formula  space group  method  result
orthorhombic In<sub>6</sub>TaPO<sub>15</sub>  Imm2  ML-r2SCAN, quasi-harmonic to first order  α<sub>V</sub>/3 at 300 K (r2SCAN) 5 ppm/K
tetragonal ordered Sn<sub>0.125</sub>Ge<sub>0.875</sub>Se  P4<sub>2</sub>/nmc  ML-r2SCAN+rVV10  direction-averaged coefficient of linear thermal expansion (CLTE) at 300 K 13 ppm/K
monoclinic Gd<sub>2</sub>ZnGe<sub>2</sub>Pb  P2<sub>1</sub>/m  ML-r2SCAN, quasi-harmonic to first order  α<sub>V</sub>/3 at 300 K (r2SCAN) 14 ppm/K
hexagonal InTm<sub>3</sub>N<sub>2</sub>  P6<sub>3</sub>/mmc  ML-r2SCAN, quasi-harmonic to first order  α<sub>V</sub>/3 at 300 K (r2SCAN) 9 ppm/K
hexagonal VB<sub>2</sub>  P6/mmm  ML-DFT-r2SCAN  direction-averaged coefficient of linear thermal expansion (CLTE) at 300 K 6 ppm/K
triclinic Re<sub>3</sub>Mn<sub>4</sub>Ta<sub>2</sub>C<sub>6</sub>  P1  ML-r2SCAN, quasi-harmonic to first order  α<sub>V</sub>/3 at 300 K (r2SCAN) 6 ppm/K
tetragonal Hf<sub>2</sub>Ge<sub>3</sub>Au<sub>3</sub>Se<sub>19</sub>  I4/mmm  ML-DFT-r2SCAN  direction-averaged coefficient of linear thermal expansion (CLTE) at 300 K 12 ppm/K
rhombohedral InScZnO<sub>4</sub>  R3m  ML-r2SCAN, quasi-harmonic to first order  α<sub>V</sub>/3 at 300 K (r2SCAN) 6 ppm/K